# Neural-network predictions for real and hypothetical materials (not first-principles results)

As2Se2S (R3m) (at 300 K) was studied in ML-r2SCAN+rVV10, where its isotopically pure lattice thermal conductivity equals 1.5 W/(m K).
The Na–Sr antisite pair in monoclinic IrSr3NaO6 (No. 5) (charge: 0) was studied in ML-r2SCAN, where its energy to exchange two nearby atoms equals 0.8 eV.
triclinic K3InCl6O18 (No. 2) was studied in ML-r2SCAN, where its shear modulus equals 10 GPa.
The (100) face of tetragonal TaTi2P2 (No. 127) was studied in ML-r2SCAN, where its surface energy equals 1.9 J/m².
a LaInO3/Ag0.5Na0.5SbO3 heterostructure on PrScO3(001) was studied in an ML model of a dielectric-dependent hybrid + SOC (remark: this method failed a lab check), where its electron barrier from the first layer into the second equals -3.0 eV.
Al6Zn5Si (Pnma) was studied in ML-r2SCAN, where its shear modulus equals 32 GPa.
Within ML-r2SCAN+rVV10, the interface between Cd(0001) and rutile-structured IrO2(110) (remark: this method failed a lab check) is found to have a work of separation of 2.0 J/m².
melt-quenched amorphous InSbTe (atomic ratio In:Sb:Te = 12:6:82) was studied in ML-r2SCAN with HSE06's shift (remark: a learned potential made the glass; this method failed a lab check), where its predicted Tauc gap equals 0.6 eV.